# Properties predicted by machine learning for real and hypothetical materials (not simulated directly)

Task: estimate the ML-r2SCAN with HSE06 band edges result for an oxygen-on-aluminum antisite in silver aluminate (AgAlO2) (I-42d) (remark: further charges may be stable).
Answer: (+1/0) donor level above the valence band 1.0 eV

Q: What does ML-r2SCAN+rVV10 with HSE06 band edges give for Sc on Mg's site in MgCdZn2Se4 (I-42m) (remark: further charges may be stable)?
A: The (+1/0) donor level above the valence band is 2.3 eV.

Q: What does ML-HSE give for a nitrogen atom occupying an oxygen lattice site in hafnium tungstate (HfW2O8) (P213) (remark: further charges may be stable)?
A: The (+1/0) donor level above the valence band is 1.6 eV.

Q: What does ML-r2SCAN with HSE06 band edges give for a magnesium atom occupying a strontium lattice site in Sr2AcGeN (P21/m) (remark: further charges may be stable)?
A: The (+1/0) donor level above the valence band is 0.0 eV.

Task: estimate the ML-HSE result for a zinc atom occupying a magnesium lattice site in magnesium germanium nitride (MgGeN2) (Pna21) (remark: further charges may be stable).
Answer: (+1/0) donor level above the valence band 0.2 eV

Task: estimate the ML-HSE result for a niobium atom occupying a zirconium lattice site in ZrSnF6 (P2/c) (remark: further charges may be stable).
Answer: (+1/0) donor level above the valence band 2.4 eV

Task: estimate the ML-r2SCAN+rVV10 with HSE06 band edges result for an arsenic-on-gallium antisite in Ga11Sb14As (Pmm2) (remark: further charges may be stable).
Answer: (+1/0) donor level above the valence band 0.3 eV

Q: What does ML-r2SCAN with HSE06 band edges give for a chlorine atom occupying a sulfur lattice site in FePS (P21/c) (remark: further charges may be stable)?
A: The (+1/0) donor level above the valence band is 0.7 eV.

Task: estimate the ML-r2SCAN with HSE06 band edges result for a fluorine atom occupying an oxygen lattice site in ordered Mg0.75Hg0.25O (Cmmm) (remark: further charges may be stable).
Answer: (+1/0) donor level above the valence band 2.1 eV

Q: What does ML-r2SCAN with HSE06 band edges give for a europium atom occupying a cadmium lattice site in Cu2CdSiTeSe3 (Cm) (remark: further charges may be stable)?
A: The (+1/0) donor level above the valence band is 0.3 eV.

Task: estimate the ML-r2SCAN with HSE06 band edges result for an iron atom occupying a rhodium lattice site in zinc rhodium oxide spinel (remark: further charges may be stable).
Answer: (+1/0) donor level above the valence band 0.6 eV

Q: What does ML-r2SCAN with HSE06 band edges give for interstitial oxygen in potassium trivanadate (KV3O8) (Cmcm) (remark: further charges may be stable)?
A: The (+1/0) donor level above the valence band is 1.8 eV.

Q: What does ML-HSE give for a bismuth atom occupying a lead lattice site in lead titanate (PbTiO3) (I4/m) (remark: further charges may be stable)?
A: The (+1/0) donor level above the valence band is 3.3 eV.

Task: estimate the ML-DD-RSH-CAM result for F on Se's site in In3AsSe3 (Cm) (remark: further charges may be stable).
Answer: (+1/0) donor level above the valence band 1.1 eV

Task: estimate the ML-HSE result for a carbon atom occupying a phosphorus lattice site in ordered Ga0.5Al0.5P (Pmc21) (remark: further charges may be stable).
Answer: (+1/0) donor level above the valence band 0.0 eV

Task: estimate the ML-r2SCAN with HSE06 band edges result for hydrogen at an interstitial site in ordered BaZr0.5Ti0.5O3 (Fm-3m) (remark: further charges may be stable).
Answer: (+1/0) donor level above the valence band 3.7 eV

Q: What does ML-r2SCAN with HSE06 band edges give for a sulfur atom occupying an arsenic lattice site in FeAs4 (C2221) (remark: further charges may be stable)?
A: The (+1/0) donor level above the valence band is 1.3 eV.

Q: What does ML-HSE give for an aluminum atom occupying an antimony lattice site in SbAsO3 (P21/c) (remark: further charges may be stable)?
A: The (+1/0) donor level above the valence band is 0.7 eV.

Task: estimate the ML-DD-RSH-CAM result for a sulfur atom occupying an oxygen lattice site in indium phosphate (InPO4) (Cmcm) (remark: further charges may be stable).
Answer: (+1/0) donor level above the valence band 2.3 eV

Q: What does ML-HSE give for a nitrogen atom occupying an oxygen lattice site in Ba2SrO3 (Immm) (remark: further charges may be stable)?
A: The (+1/0) donor level above the valence band is 0.9 eV.

Q: What does ML-r2SCAN with HSE06 band edges give for Mn on Zn's site in SrCaZnP2 (Cmc21) (remark: further charges may be stable)?
A: The (+1/0) donor level above the valence band is 0.1 eV.

Task: estimate the ML-r2SCAN with HSE06 band edges result for interstitial Li in C (Fd-3m) (remark: further charges may be stable).
Answer: (+1/0) donor level above the valence band 4.8 eV

Q: What does ML-r2SCAN+rVV10 with HSE06 band edges give for an aluminum atom occupying a barium lattice site in ordered BaHg0.5Cd0.5S2 (I-42m) (remark: further charges may be stable)?
A: The (+1/0) donor level above the valence band is 2.0 eV.

Task: estimate the ML-DD-RSH-CAM result for a vanadium atom occupying an indium lattice site in ordered CuInTe1.5S0.5 (C2) (remark: further charges may be stable).
Answer: (+1/0) donor level above the valence band 0.0 eV

Task: estimate the ML-DD-RSH-CAM result for a magnesium atom occupying a scandium lattice site in BaSc2Si3O10 (P21/m) (remark: further charges may be stable).
Answer: (+1/0) donor level above the valence band 1.2 eV

Q: What does ML-HSE give for hydrogen at an interstitial site in Be5Sb2Te4 (C2221) (remark: further charges may be stable)?
A: The (+1/0) donor level above the valence band is 0.5 eV.

Q: What does ML-DD-RSH-CAM give for interstitial H in Bi2MgO6 (P42/mnm) (remark: further charges may be stable)?
A: The (+1/0) donor level above the valence band is 1.7 eV.

Task: estimate the ML-r2SCAN with HSE06 band edges result for Cl on O's site in CaMg3(CO3)4 (R32) (remark: further charges may be stable).
Answer: (+1/0) donor level above the valence band 4.4 eV

Task: estimate the ML-r2SCAN with HSE06 band edges result for a vanadium atom occupying a sulfur lattice site in Ca2Cu2S6 (P21/c) (remark: further charges may be stable).
Answer: (+1/0) donor level above the valence band 0.8 eV

Q: What does ML-r2SCAN+rVV10 with HSE06 band edges give for a calcium vacancy in Ca4MnS5 (I-4) (remark: further charges may be stable)?
A: The (+1/0) donor level above the valence band is 0.7 eV.

Task: estimate the ML-HSE result for Te on Cu's site in RbCu3Te2 (P-3m1) (remark: further charges may be stable).
Answer: (+1/0) donor level above the valence band 0.5 eV

Q: What does ML-r2SCAN with HSE06 band edges give for Sb on Sn's site in ZnSnO3 (R3c) (remark: further charges may be stable)?
A: The (+1/0) donor level above the valence band is 3.2 eV.